Machine-learning estimates, not calculations

surrogate HSE06 gives an extra, interstitial copper atom next to a N_i interstitial in wurtzite ZnO a binding energy for all-neutral constituents of 1.92 eV. surrogate r2SCAN gives As hopping via vacancies in SiC in F-43m (3C, on C's site, paired with a vacancy of C, charge -1) a diffusion barrier of 4.46 eV. ML-predicted HSE06 gives barium at a zirconium site paired with gallium substituting for zirconium in monoclinic ZrO2 a complex binding energy with E_F at mid-gap of 0.41 eV. surrogate r2SCAN predicts that Mn atom at an interstitial site in charge state +2 in CdTe (zinc-blende) has an activation energy for migration of 0.5 eV. surrogate HSE06 gives the first-neighbour pair formed by substitutional Ga on the O site and one Fe atom in place of a host Al atom in α-Al2O3 (remark: shallow levels aren't counted) a transition level below conduction band (-2/-3) of 1.25 eV. ML-predicted HSE06 gives a nearest-neighbor pair of substitutional boron on the silicon sublattice and an aluminum atom occupying a silicon site in zinc-blende SiGe (an ordered alloy) a binding energy (attraction positive) for Al_Si(-1) + B_Si(-1) → Al_Si–B_Si(-2) of -0.28 eV. ML-estimated HSE06 predicts that one C atom in an interstitial position with the P_Si substitutional defect as its nearest neighbour in silicon has a binding energy (positive if they attract) (P_Si(+1) + C_i(0) → P_Si–C_i(+1)) of 0.42 eV. ML-predicted HSE06 predicts that a complex of As at an O site and Ba on the Hf site in polar orthorhombic HfO2 has a E_B (neutral) of 3.32 eV. estimated HSE06 gives substitutional Sc on the Zr site next to La at a site normally held by Zr in HfZrO4 in Pc (an ordered alloy) a binding energy (positive if they attract) (La_Zr(-1) + Sc_Zr(-1) → La_Zr–Sc_Zr(-2)) of -0.11 eV. surrogate r2SCAN predicts that Pt migration by the vacancy mechanism in TaC in Fm-3m (rock-salt, on C's site, paired with a vacancy of C) has a rate-limiting migration barrier of 4.09 eV. ML-estimated r2SCAN gives Co migration by the interstitial mechanism in GaP in F-43m (zinc-blende, charge +1) a migration barrier of 0.67 eV. ML-predicted HSE06 gives Cu at a site normally held by Si adjacent to C substituting for Si in sinoite (Si2N2O) a binding energy of the neutral pair of 1.08 eV.